# Approximate values from a learned model for known or invented materials (not simulated directly)

Within ML-DFT (r2SCAN), MgSc6GaSn3Rh (space group P-6m2, #187) is found to have a cohesive energy of 4.35 eV/atom. Within ML-DFT (r2SCAN), Mg2Ta2Mo3Zr2N10 (space group P3m1, #156) is found to have a density of 8.43 g/cm³. La2Ag3SbO6 (space group C2/m, #12) was studied in ML-DFT (r2SCAN), where its estimated least direct gap with spin-orbit coupling equals 1.86 eV. Within ML-DFT (r2SCAN), Gd3Si2O8I (space group Ima2, #46) is found to have a lead of parallel spins over the best other order of -2 meV per magnetic atom. Sr4PtI4 (space group C2/m, #12) was studied in ML-r²SCAN+rVV10, where its interband ε2 (5 eV) equals 3.20. Within ML-r²SCAN+rVV10, Er2Mn2Ni3Se5 (space group R3m) is found to have a width of hyperbolic range of 0.000 eV. Within ML-DFT (r2SCAN), TbHf3ZnCu3Pt12 (space group P-1, #2) is found to have an interband ε2 (1 eV) of 37.3. PtCo3Al2 (space group P4/mmm, #123) was studied in ML-DFT (r2SCAN), where its universal anisotropy index equals 1.27. Within ML-DFT (r2SCAN), Y2Ti6Al2Mo10C15 (space group P4/mmm, #123) is found to have a reflectance (650 nm) of 51.2 %. SrCaGe(PO4)2 (space group P21/m, #11) was studied in ML-r²SCAN + spin-orbit coupling, where its valence spin splitting coefficient α equals 0.0000 eV Å. KMgCrF6 (space group P21/c, #14) was studied in ML-r²SCAN+U shifted to the HSE06 gap, where its refractive index at 589 nm equals 1.44. KCuThS3 (space group Cmcm) (at 300 K) was studied in ML-r²SCAN+rVV10, where its median speed (heat carriers) equals 1.96 km/s. Nd2O2(CN2) (neodymium dioxymonocyanamide) (space group P-3m1, #164) was studied in ML-DFT (r2SCAN), where its vibrational free energy (600 K) equals -37 meV/atom. Al0.625Ga0.375As/AlAs0.5Sb0.5 on In0.875Al0.125P(001) was studied in ML-HSE06 + spin-orbit coupling, where its estimated second layer's gap equals 1.50 eV. Within ML-DFT (r2SCAN), TbNiGe (space group Pnma) is found to have an interband ε2 (1.5 eV) of 17.2. RbVCl6 (space group R-3m) was studied in ML-r²SCAN+rVV10, where its distance to the next valence band equals 0.021 eV.